# Properties predicted by machine learning (not calculations)

a-K-N-Si-O (28 at.% N, 22 at.% Si and 11 at.% O, balance K, mass density 2.638 g cm⁻³) was studied in ML-r²SCAN+rVV10 (remark: a learned potential made the glass), where its Young modulus equals 60 GPa.
Within ML-r²SCAN+rVV10 with HSE06 band edges, P42/nmc ZrO2(001) on F-43m BN(110) is found to have a valence band offset E_v(ZrO₂) − E_v(BN) of -1.93 eV.
Hᵢ in Sb₈Te₉S₃ (space group P-1) was studied in an ML model of the study of a defect (r²SCAN+rVV10, against HSE06's band edges) (remark: further charges may be stable), where its formation energy of the defect with the Fermi level at mid-gap, under growth conditions that favour it equals 1.16 eV.
the AlP–Al₀.₄₃₇₅Ga₀.₅₆₂₅As₀.₉₃₇₅Sb₀.₀₆₂₅ heterointerface, (001) orientation, at the in-plane lattice constant of In₀.₀₆₂₅Al₀.₉₃₇₅P was studied in ML-HSE06 + SOC (remark: this method failed a lab check), where its conduction band offset E_c(Al₀.₄₃₇₅Ga₀.₅₆₂₅As₀.₉₃₇₅Sb₀.₀₆₂₅) − E_c(AlP) equals 0.44 eV.
the Mg(10-10)–MoSSe monolayer (Se side down) interface was studied in ML-r²SCAN+rVV10, where its unrelaxed work of separation W_sep equals 0.53 J/m2.
Within ML-r²SCAN+rVV10 with HSE06 band edges, Al(Mg) in Ag₂MgSiTe₄ (space group I-42m) (optimal growth conditions for forming the defect) (remark: further charges may be stable) is found to have a formation energy with the Fermi level at midgap of 0.72 eV.
V(S)⁰ in Sr₂Cd₂P₂S (space group R-3m) (S-rich regime) was studied in ML-r²SCAN+rVV10, where its formation energy equals 5.38 eV.
Within ML-r2SCAN meta-GGA, Tc4N (space group P-6m2) is found to have a predicted electronic band gap of 0.00 eV.
Within ML-HSE06 + SOC, the GaAs₁₋ₓSbₓ (x = 0.4375)–InₓAl₁₋ₓP (x = 0.5625) heterointerface, (110) orientation, at the in-plane lattice constant of In₀.₃Ga₀.₇As (remark: this method failed a lab check) is found to have a conduction band offset E_c(In₀.₅₆₂₅Al₀.₄₃₇₅P) − E_c(GaAs₀.₅₆₂₅Sb₀.₄₃₇₅) of 0.20 eV.
Within ML-r2SCAN meta-GGA, a-Si₂₆.₄Ta₉.₃O₄₁.₂N₂₃.₂ (remark: a learned potential made the glass) is found to have a formation energy per atom (ΔE_f) of -2.13 eV atom⁻¹.
Within ML-r²SCAN with HSE06 band edges, Si(001) covered by Ni₂In₃ (remark: this method failed a lab check) is found to have an n-type barrier height of 0.56 eV.
Sc₇Bi (space group Fm-3m) was studied in ML-r2SCAN meta-GGA, where its E_form equals -0.14 eV atom⁻¹.